Calculated results with some random noise added

Compound; Space group; System; Method; Remark; Result
zinc-blende gallium arsenide; F-43m; Si_As–Cu_Ga; approximate HSE06; Cu_Ga–Si_As can rearrange into a lower defect; binding energy (positive if they attract) (between neutral defects) 0.39 eV
4H-silicon carbide; P63mc; C_i–Ga_Si; approximate HSE06; -; binding energy (positive if they attract) (Ga_Si(-1) + C_i(+1) → Ga_Si–C_i(0)) 1.25 eV
α-quartz SiO2; P3221; Hf on Si's site next to S on O's site; approximate HSE06; -; binding energy (positive if they attract) (Hf_Si(0) + S_O(+1) → Hf_Si–S_O(+1)) 0.65 eV
wurtzite gallium nitride; -; F_i–C_N; approximate HSE06; "C_N–F_i can rearrange into a lower defect; F_i can rearrange into a lower defect"; binding energy (positive if they attract) (between neutral defects) 2.02 eV
sapphire (alumina); -; Cu_i–Mg_Al; approximate HSE06; Mg_Al–Cu_i can rearrange into a lower defect; binding energy (positive if they attract) (Mg_Al(-1) + Cu_i(+1) → Mg_Al–Cu_i(0)) 0.89 eV
o-hafnium oxide; Pca21; O_i–Zr_Hf; approximate HSE06; -; binding energy (positive if they attract) (between neutral defects) -0.07 eV
monoclinic ZrO2; P21/c; Ca on Zr's site next to Sc on Zr's site; approximate HSE06; "the host may rearrange around Ca_Zr–Sc_Zr(0); the host may rearrange around Ca_Zr(0)"; binding energy (positive if they attract) (Ca_Zr(0) + Sc_Zr(0) → Ca_Zr–Sc_Zr(0)) 0.88 eV
wurtzite zinc oxide; -; H_i–N_O; approximate HSE06; -; binding energy (positive if they attract) (between neutral defects) 2.32 eV
monoclinic gallium oxide; -; Zn_Ga–Zn_Ga; approximate HSE06; the host may rearrange around Zn_Ga–Zn_Ga(+1); binding energy (positive if they attract) (Zn_Ga(0) + Zn_Ga(+1) → Zn_Ga–Zn_Ga(+1)) 0.74 eV
α-quartz GeO2; P3121; F on O's site next to P on Ge's site; approximate HSE06; -; binding energy (positive if they attract) (Fermi level at the host's own trapped hole's level) -0.9 eV
wurtzite AlN; P63mc; Ga on Al's site next to S on N's site; approximate HSE06; -; binding energy (positive if they attract) (Fermi level at the valence band's top) 0.04 eV
c-indium oxide; -; Zr_In–N_O; approximate HSE06; -; binding energy (positive if they attract) (Fermi level at the conduction band's bottom) 0.23 eV